# Predictions of a model fitted to DFT (not simulated directly)

We ran an ML model of a dielectric-dependent hybrid with spin–orbit coupling on the LaAlxGa1−xO3 (x = 0.25)–NaSbO3 heterointerface on LaGaO3(001) (remark: this method failed a lab check) and found that its conduction band discontinuity ΔEc (positive if higher in NaSbO3) is -3.15 eV.
We ran ML-r2SCAN+rVV10 on Ba3Bi2Sb4 (C2/m, #12) and found that its ΔEf is -0.81 eV atom⁻¹.
When In6CrO12 (R-3, #148) is calculated with ML-r²SCAN (remark: without LO-TO splitting), the top zone-centre optical mode is 736 1/cm.
When BaCa(BO3)F (Cm) (at 300 K) is calculated with ML-r²SCAN, the lattice thermal conductivity κ_pure of isotopically pure material is 1.53 W m-1 K-1.
When Se vacancy in InSbSe (Cm) (in the growth that favours it most) is calculated with ML-r2SCAN+rVV10 with HSE06 band edges (remark: further charges may be stable), the formation energy with the Fermi level at midgap is 1.30 eV.
We ran ML-r²SCAN on Ce2CaZr5N10 (Cm, #8) and found that its ΔEf is -1.73 eV atom⁻¹.
We ran ML-r²SCAN on Y6Rh3O2 (I4/mmm, #139) and found that its B0 is 100 GPa.
When CuAu(101) in contact with tetragonal zirconia-type ZrO2(101) is calculated with ML-r2SCAN+rVV10 with HSE06 band edges, the n-type barrier height is 1.83 eV.
We ran ML-r²SCAN on amorphous Sn61Hf15Si12La12 oxynitride with 17% N (remark: a learned potential made the glass) and found that its static dielectric constant ε0 is 18.0.
When melt-quenched amorphous As31Se42S27 (at.%) is calculated with ML-r2SCAN+rVV10 (remark: a learned potential made the glass), the energy of formation is -0.01 eV atom⁻¹.
When a (114)-oriented surface of CaPd6Cu6 (Immm, #71) is calculated with ML-RPBE, the RPBE-calculated sulfur adsorption energy ΔE_S* is -1.45 eV.
When amorphous Cu62Zr38 oxynitride with 45% N is calculated with ML-r2SCAN+rVV10 (remark: a learned potential made the glass), the density ρ is 5.67 g/cm^3.